Approximate values from a learned model

formula & functional & mass per unit volume [g/cc] \\
\hline
amorphous Ga$_{14}$Ge$_{24}$Sb$_{11}$Te$_9$Se$_{42}$ & an ML model of a learned potential & 5.0 \\
amorphous Sb74Al26 oxide & an ML model of a learned potential & 4.2 \\
amorphous 50.6TiO$_2$·34.5SiO$_2$·14.9La$_2$O$_3$ & an ML model of a learned potential & 4.4 \\
amorphous Si$_{0.65}$Ta$_{0.29}$Ca$_{0.06}$O$_{1.293}$N$_{0.528}$ & an ML model of a learned potential & 4.2 \\
amorphous 48.7Ta$_2$O$_5$·28.3Al$_2$O$_3$·23SiO$_2$ & an ML model of a learned potential & 5.2 \\
amorphous Sc69Si31 oxynitride with 21% N & an ML model of a learned potential & 3.5 \\
amorphous Ge$_{63}$Si$_4$S$_{33}$ & an ML model of a learned potential & 3.9 \\
amorphous Ge$_7$Sb$_7$Se$_{61}$S$_{25}$ & an ML model of a learned potential & 3.8 \\
amorphous Mg$_{0.57}$Si$_{0.36}$Ti$_{0.07}$O$_{0.807}$N$_{0.416}$ & an ML model of a learned potential & 2.9 \\
amorphous Al$_{0.58}$Si$_{0.42}$O$_{1.265}$N$_{0.297}$ & an ML model of a learned potential & 2.7 \\
amorphous (Ga$_2$O$_3$)$_{0.739}$(SrO)$_{0.261}$ & an ML model of a learned potential & 4.2 \\
amorphous As$_{18}$Te$_{50}$S$_{32}$ & an ML model of a learned potential & 4.7 \\
amorphous As$_{32}$Sb$_{48}$Te$_{20}$ & an ML model of a learned potential & 5.8 \\
amorphous As47Sr42Ti11 oxide & an ML model of a learned potential & 4.2 \\
amorphous 78.5SiO$_2$·5.5Y$_2$O$_3$·11TiO$_2$·5Sc$_2$O$_3$ & an ML model of a learned potential & 2.6 \\
amorphous Si$_6$As$_{22}$Te$_{72}$ & an ML model of a learned potential & 5.4 \\